Estimated by a model fitted to DFT

formula  theory  remark  work of separation W_sep [J m-2]
rhombohedral Sb₂Te₃(0001) with an α-B₆O(011̄2) overlayer  estimated r²SCAN+rVV10  -  1.5
monoclinic Ba₂ZnO₃(001) with a tetragonal CdGeAs₂(100) overlayer  estimated r²SCAN+rVV10  -  1.1
L21 Co₂FeGa(111) with an orthorhombic YSi(111) overlayer  estimated r²SCAN+rVV10  -  3.6
tetragonal MgSiAs₂(001) with a NaCl-type ThSe(100) overlayer  estimated r²SCAN+rVV10  this method failed a lab check: work of separation  1.2
tetragonal Co₂B(101) with a hexagonal Zr(0001) overlayer  estimated r²SCAN+rVV10  -  4.7
cubic BAs(111)B with an orthorhombic AuSn₄(001) overlayer  estimated r²SCAN+rVV10  this method failed a lab check: work of separation  1.5
HfO₂(010) (Pbca) with an α-Pt₂Si(101) overlayer  estimated r²SCAN+rVV10  this method failed a lab check: work of separation  1.3
rhombohedral ZnPtF₆(011̄2) with a monoclinic Te₂O₅(001) overlayer  estimated r²SCAN+rVV10  -  1
orthorhombic MgSiN₂(100) with a rock-salt KF(100) overlayer  estimated r²SCAN+rVV10  -  0.9
tetragonal Bi₂O₂Se(101) with an orthorhombic K₂Se₃(110) overlayer  estimated r²SCAN+rVV10  -  0.4
monoclinic InNbO₄(010) with a 413 MAX phase AlTi₄N₃(0001) overlayer  estimated r²SCAN+rVV10  this method failed a lab check: work of separation  3.6
α-Pt₂Si(101) with a L10 MnPt(001) overlayer  estimated r²SCAN+rVV10  -  3.4
orthorhombic Bi₂SiO₅(100) with a fluorite-type NiSi₂(110) overlayer  estimated r²SCAN+rVV10  this method failed a lab check: work of separation  1.6
rhombohedral Sr₂NI(0001) with a hexagonal YCu₅(101̄0) overlayer  estimated r²SCAN+rVV10  this method failed a lab check: work of separation  0.6
Sr(001) deposited on CoSi(001)  estimated r²SCAN+rVV10  this method has passed no lab check, and failed one on pairs that react  2.1
P63/mmc Tl(0001) on Cmcm YSi(010)  estimated r²SCAN+rVV10  -  1.3